{"formula": "NdIr2I6", "sg": "P21, #4", "xc": "ML-r²SCAN and PBEsol+U", "highest polar longitudinal frequency [cm-1]": 186}
{"formula": "BaRh2(V2O7)2", "sg": "P-1, #2", "xc": "ML-r²SCAN", "highest polar longitudinal frequency [cm-1]": 979}
{"formula": "C22H32S4", "sg": "P-1, #2", "xc": "ML-r²SCAN+rVV10 and r²SCAN", "highest polar longitudinal frequency [cm-1]": 3163}
{"formula": "Ga2S3 (digallium trisulfide)", "sg": "I41/amd, #141", "xc": "ML-r²SCAN", "highest polar longitudinal frequency [cm-1]": 416}